ML-r²SCAN gives RbSrGaF6 in Cmcm, orthorhombic a hole mass (along c) of 9.6 m_e.
ML-r²SCAN gives Ag2ZrTe3 in C2/m, monoclinic a hole mass (along c) of 0.62 m_e.
ML-r2SCAN+rVV10 gives FrKAu4P2 in I-4m2 a hole mass (along c) of 1.57 m_e.
ML-r2SCAN+rVV10 gives ArK4Ce3ScSe10 in R-3m, rhombohedral a hole mass (along c) of 15.4 m_e.
ML-r²SCAN predicts that Sc3PO4Se2F2 in Pnma, orthorhombic has a hole mass (along c) of 7.6 m_e.
ML-r2SCAN+rVV10 gives Ni4Al4Se5Te5 in Cm, monoclinic a hole mass (along c) of 2.70 m_e.
ML-r²SCAN gives Ra(OSnN)I in P-1 a hole mass (along c) of 2.42 m_e.
ML-r²SCAN predicts that BaBe2Ge2O7 in Pmn2_1, orthorhombic has a hole mass (along c) of 6.6 m_e.
ML-r²SCAN predicts that Y5TeBr3O9 in P212121 has a hole mass (along c) of 9.3 m_e.
ML-r2SCAN+rVV10 predicts that BaBi2S4 in R-3m has a hole mass (along c) of 1.92 m_e.
ML-r²SCAN gives Ba3LaInO6 in R-3c, rhombohedral a hole mass (along c) of 2.96 m_e.
ML-r²SCAN gives Ca3VAg3As2O12 in Fmm2, orthorhombic a hole mass (along c) of 3.9 m_e.